README: all listed values are machine-learned estimates of what the stated method would give and should not be cited as calculations or measurements. Some random noise has been added.

Question: For the Os(0001)/β-gallia-structured Ga$_{2}$O$_{3}$(100) boundary decorated with 11.4 atoms/nm² of C (remark: not checked against measurements), what is the relaxed work of separation (cost per unit area of detaching the film, with the impurity on the more favourable face) in surrogate r2SCAN? Answer: 0.5 J m-2.
When Ag(111) in contact with MoSi$_{2}$(001) across an interface containing F at an areal density of 10.9 nm^-2 (remark: not checked against measurements) is treated with surrogate r2SCAN, the interfacial work of separation is about 0.60 J m-2.
The surrogate r2SCAN+rVV10 relaxed separation work (lower of the values for leaving the impurity on the film or on the substrate) for Co(0001) bonded to N-terminated MoN(11$\bar{2}$0) with S at a coverage of 0.43 ML in between (remark: this method has passed no lab check, and failed one on pairs that react) is 0.5 J m-2.
Within the surrogate r2SCAN approximation, the relaxed film-substrate work of separation for the V(110)/Y$_{2}$O$_{3}$(110) stack with a sheet density of 3.8e14 N atoms per cm² between the layers (remark: not checked against measurements) takes the value 1.6 J m-2.
Property: work of separation (relaxed, with the impurity staying on whichever surface gives the lower energy); system: the interface between Au(001) and baddeleyite-structured HfO$_{2}$(111) containing an amount of S equivalent to 1/4 ML (remark: not checked against measurements); surrogate r2SCAN value: 0.1 J m-2.
Our surrogate r2SCAN estimate of the work of separation (relaxed, with the impurity staying on whichever surface gives the lower energy) for NiAl(110)/K-terminated KMgF$_{3}$(001) with 4.2 atoms of Cl per square nanometre between film and substrate (remark: not checked against measurements) is about 0.2 J m-2.
The surrogate r2SCAN+rVV10 prediction for the separation energy per unit area (after relaxation, impurity kept on the side that minimizes the energy) of W(110) deposited over a sheet density of 4.7e14 H atoms per cm² on B-terminated HfB$_{2}$(0001) (remark: this method has passed no lab check, and failed one on pairs that react) is about 4.7 J m-2.
At the surrogate r2SCAN+rVV10 level, the work of separation after relaxation for an interface holding S at 4.9 atoms per nm² between Cr(110) and NbB(111) (remark: this method has passed no lab check, and failed one on pairs that react) is 2.08 J m-2.
For reference, the surrogate r2SCAN separation energy per unit area (after relaxation, impurity kept on the side that minimizes the energy) for Ba(110) on Ni$_{2}$Si(100) with N at 4.8 atoms per nm² where the two meet (remark: not checked against measurements) is about 1.2 J m-2.
With the surrogate r2SCAN functional, the relaxed adhesion energy (work per area to split the interface, minimized over which surface keeps the impurity) for an interface holding 6.1e14 atoms/cm² of H between Rh(111) and Li$_{2}$CO$_{3}$(001) (remark: not checked against measurements) works out to 0.19 J m-2.
With surrogate r2SCAN, the work of separation after relaxation for SrO-terminated SrTiO$_{3}$(001) covered first with 3.3e14 S atoms per square centimetre and then with NiAl(110) (remark: not checked against measurements) is about 0.4 J m-2.
What does surrogate r2SCAN give for the relaxed adhesion energy (work per area to split the interface, minimized over which surface keeps the impurity) of Ti(0001) deposited over a sheet density of 1.8e14 Al atoms per cm² on VSi-terminated V$_{3}$Si(001) (remark: not checked against measurements)? about 3.9 J m-2.
